TlPbCuSiO4 (space group Pc, No. 7) was studied in ML-r2SCAN+U, where its maximum spin moment within an atomic sphere equals 0.74 Bohr magnetons.

Within ML-r2SCAN, TiMn4Ge6 (space group Fmm2, No. 42) is found to have a maximum spin moment within an atomic sphere of 2.52 Bohr magnetons.

RuAsO4 (space group P21/c, No. 14) was studied in ML-r2SCAN, where its maximum spin moment within an atomic sphere equals 0.64 Bohr magnetons.

Within ML-r2SCAN, ZrMn12 (space group C2) is found to have a maximum spin moment within an atomic sphere of 3.70 Bohr magnetons.

RaVW5O15 (space group P63/m, No. 176) was studied in ML-r2SCAN+U, where its maximum spin moment within an atomic sphere equals 1.90 Bohr magnetons.

Within ML-r2SCAN, ScMo2Au4 (space group I4/mmm, No. 139) is found to have a maximum spin moment within an atomic sphere of 0.62 Bohr magnetons.

MnVSbO6 (space group Pbcn, No. 60) was studied in ML-r2SCAN+U, where its maximum spin moment within an atomic sphere equals 4.18 Bohr magnetons.

Co6VH16 (space group Fm-3m, No. 225) was studied in ML-r2SCAN, where its maximum spin moment within an atomic sphere equals 1.62 Bohr magnetons.

Sr2CuGe2O7 (space group P-421m) was studied in ML-r2SCAN, where its maximum spin moment within an atomic sphere equals 0.70 Bohr magnetons.

Sc4Mn8Cr4Pd5Au (space group P2, No. 3) was studied in ML-r2SCAN, where its maximum spin moment within an atomic sphere equals 3.89 Bohr magnetons.

Within ML-r2SCAN+U, MgNiPHO5 (space group P21/c) is found to have a maximum spin moment within an atomic sphere of 1.67 Bohr magnetons.

RaMgRu2O8 (space group P-3, No. 147) was studied in ML-r2SCAN, where its maximum spin moment within an atomic sphere equals 0.78 Bohr magnetons.

Within ML-r2SCAN, ScFe3Ge7 (space group F222, No. 22) is found to have a maximum spin moment within an atomic sphere of 1.76 Bohr magnetons.

Within ML-r2SCAN, KCuScS3 (space group Cmcm, No. 63) is found to have a maximum spin moment within an atomic sphere of 0.28 Bohr magnetons.

Cu2AuZn (space group I-4m2, No. 119) was studied in ML-r2SCAN, where its maximum spin moment within an atomic sphere equals 0.35 Bohr magnetons.

Cu2AsN (space group I4mm, No. 107) was studied in ML-r2SCAN, where its maximum spin moment within an atomic sphere equals 0.35 Bohr magnetons.

Within ML-r2SCAN, VNiPtZn (space group P4mm) is found to have a maximum spin moment within an atomic sphere of 1.15 Bohr magnetons.

Within ML-r2SCAN+U, Li2NpO4 (space group Pnma, No. 62) is found to have a maximum spin moment within an atomic sphere of 0.95 Bohr magnetons.

Within ML-r2SCAN+U+rVV10, CrTiF6 (space group P-1, No. 2) is found to have a maximum spin moment within an atomic sphere of 2.44 Bohr magnetons.

Sr6IrRu3Pb2O18 (space group P-1, No. 2) was studied in ML-r2SCAN, where its maximum spin moment within an atomic sphere equals 1.41 Bohr magnetons.

ZnVAl (space group R3m, No. 160) was studied in ML-r2SCAN, where its maximum spin moment within an atomic sphere equals 1.47 Bohr magnetons.

Within ML-r2SCAN, SrCo2SiN (space group Cmcm, No. 63) is found to have a maximum spin moment within an atomic sphere of 0.97 Bohr magnetons.

Within ML-r2SCAN+U, Ga2MoSbO8 (space group P1, No. 1) is found to have a maximum spin moment within an atomic sphere of 0.54 Bohr magnetons.

Within ML-r2SCAN, Ti6MoIn (space group R-3m, No. 166) is found to have a maximum spin moment within an atomic sphere of 0.94 Bohr magnetons.

Within ML-r2SCAN, Ce6Al7Si7 (space group C2/m, No. 12) is found to have a maximum spin moment within an atomic sphere of 0.97 Bohr magnetons.

Hf8CoPtN4 (space group Cmcm, No. 63) was studied in ML-r2SCAN, where its maximum spin moment within an atomic sphere equals 0.99 Bohr magnetons.

YbV4Cd (space group P21/m, No. 11) was studied in ML-r2SCAN, where its maximum spin moment within an atomic sphere equals 1.34 Bohr magnetons.

Within ML-r2SCAN, Nb2Cr2O5 (space group Pna21) is found to have a maximum spin moment within an atomic sphere of 2.75 Bohr magnetons.

Within ML-r2SCAN+U+rVV10, Co(Cl2H5)2(SO4)2 (space group P-1, No. 2) is found to have a maximum spin moment within an atomic sphere of 2.67 Bohr magnetons.

Within ML-r2SCAN, Ca3Fe7B2 (space group R-3m, No. 166) is found to have a maximum spin moment within an atomic sphere of 2.65 Bohr magnetons.

Within ML-r2SCAN, Mg2Re2Ge (space group P4/mbm, No. 127) is found to have a maximum spin moment within an atomic sphere of 0.42 Bohr magnetons.

Within ML-r2SCAN+U, NiMnSiO4 (space group Cmcm, No. 63) is found to have a maximum spin moment within an atomic sphere of 4.20 Bohr magnetons.